Estimates for ideal, clean interfaces

Task: estimate the surrogate r2SCAN+rVV10 result for YGe(111) covered by calcium(110).
Answer: work of separation W_sep 1.49 J/m2

Task: estimate the surrogate r2SCAN+rVV10 result for nickel germanide (001) covered by titanium trialuminide (112).
Answer: work of separation W_sep 2.67 J/m2

Task: estimate the surrogate r2SCAN+rVV10 result for NaTmS₂(0001) covered by cubic zinc sulfide (111)B.
Answer: work of separation W_sep 0.85 J/m2

Q: What does surrogate r2SCAN+rVV10 give for ScRh₃(100) covered by SrPd₅(101̄0)?
A: The work of separation W_sep is 3.67 J/m2.

Task: estimate the surrogate r2SCAN+rVV10 result for P42/mnm MoO2(100) on Pm-3m ZrRh3(111).
Answer: work of separation W_sep 2.84 J/m2

Task: estimate the surrogate r2SCAN+rVV10 result for indium borate (101̄4) covered by hafnium(101̄0) (remark: this method failed a lab check: work of separation).
Answer: work of separation W_sep 2.55 J/m2

Q: What does surrogate r2SCAN+rVV10 give for Zr₃AlN(010) covered by niobium-tin(110)?
A: The work of separation W_sep is 4.28 J/m2.

Q: What does surrogate r2SCAN+rVV10 give for Fm-3m CeO2(111) on Fm-3m NaF(100)?
A: The work of separation W_sep is 0.49 J/m2.

Task: estimate the surrogate r2SCAN+rVV10 result for barium magnesium tungstate (100) covered by lanthanum oxychloride (001).
Answer: work of separation W_sep 0.61 J/m2

Task: estimate the surrogate r2SCAN+rVV10 result for tin telluride (110) covered by FeNi₃(110) (remark: this method failed a lab check: work of separation).
Answer: work of separation W_sep 2.26 J/m2

Task: estimate the surrogate r2SCAN+rVV10 result for P63/mmc Hf(0001) on C2/m Pt3Si(11-1).
Answer: work of separation W_sep 5.39 J/m2

Q: What does surrogate r2SCAN+rVV10 give for barium orthotitanate (101̄) covered by mercury polonide (110) (remark: this method failed a lab check: work of separation)?
A: The work of separation W_sep is 0.81 J/m2.